Estimated by a model fitted to DFT

1. Pm-3m BaZrO3(100) on Pm-3m CsPbBr3(100): estimated r2SCAN+rVV10 separation work 1.04 J/m²
2. cubic vanadium(110)/hexagonal BaAgSb(10-10) interface: estimated r2SCAN+rVV10 (remark: this method failed a lab check: work of separation) separation work 1.59 J/m²
3. I4/mmm In(001) on Cmcm BaPd(010): estimated r2SCAN+rVV10 separation work 1.32 J/m²
4. cubic HoMg(100)/orthorhombic Ba2ZnSb2(011) interface: estimated r2SCAN+rVV10 (remark: this method failed a lab check: work of separation) separation work 1.5 J/m²
5. hexagonal holmium(0001)/cubic strontium sulfide (100) interface: estimated r2SCAN+rVV10 (remark: this method failed a lab check: work of separation) separation work 0.97 J/m²
6. Pnnm CrB4(101) on Fm-3m Au(111): estimated r2SCAN+rVV10 separation work 2.46 J/m²
7. Pt3Sn(111) on TaN(110) (rock salt structure): estimated r2SCAN+rVV10 (remark: this method has passed no lab check, and failed one on pairs that react) ideal work of separation (W_sep) 3.58 J/m²
8. cubic YAg(111)/hexagonal actinium chloride (10-10) interface: estimated r2SCAN+rVV10 (remark: this method failed a lab check: work of separation) separation work 0.61 J/m²
9. cubic LaZn(100)/cubic scandium nitride (100) interface: estimated r2SCAN+rVV10 (remark: this method failed a lab check: work of separation) separation work 1.4 J/m²
10. cubic yttrium dodecaboride (111)/cubic PrHg(111) interface: estimated r2SCAN+rVV10 separation work 3.41 J/m²
11. R-3m CaCN2(01-12) on F-43m AlP(100): estimated r2SCAN+rVV10 separation work 1.07 J/m²
12. Pm-3m Ti3AlN(100) on Pm-3m NbO(110): estimated r2SCAN+rVV10 separation work 2.27 J/m²
13. P4132 Ta3Al2C(100) on Fm-3m Rb2PtCl6(100): estimated r2SCAN+rVV10 (remark: this method failed a lab check: work of separation) separation work 0.84 J/m²
14. cubic aluminum antimonide (110)/cubic Cu3VS4(110) interface: estimated r2SCAN+rVV10 separation work 0.8 J/m²
15. P-3m1 Ni2In3(01-11) on Pnma CaSc2O4(001): estimated r2SCAN+rVV10 (remark: this method failed a lab check: work of separation) separation work 1.05 J/m²
16. Fm-3m Pb(100) on Pnma BaBr2(100): estimated r2SCAN+rVV10 (remark: this method failed a lab check: work of separation) separation work 0.3 J/m²
17. cubic MgPd(110)/orthorhombic barium titanate (100) interface: estimated r2SCAN+rVV10 (remark: this method failed a lab check: work of separation) separation work 1.34 J/m²
18. cubic TmAu(100)/cubic potassium bromide (100) interface: estimated r2SCAN+rVV10 (remark: this method failed a lab check: work of separation) separation work 0.49 J/m²
19. orthorhombic tantalum iridium telluride (001)/orthorhombic Ru5Si3(110) interface: estimated r2SCAN+rVV10 separation work 1.52 J/m²
20. P-62m Pt2Ge(10-10) on I-42d ZnSnP2(110): estimated r2SCAN+rVV10 (remark: this method failed a lab check: work of separation) separation work 2.01 J/m²
21. hexagonal Nb3S4(11-20)/hexagonal rhenium(10-10) interface: estimated r2SCAN+rVV10 separation work 2.5 J/m²
22. orthorhombic potassium sulfate (001)/cubic calcium sulfide (100) interface: estimated r2SCAN+rVV10 separation work 0.33 J/m²
23. tetragonal dimolybdenum boride (211)/cubic lead(100) interface: estimated r2SCAN+rVV10 separation work 2.03 J/m²
24. cubic platinum(100)/tetragonal V3B2(110) interface: estimated r2SCAN+rVV10 separation work 6.35 J/m²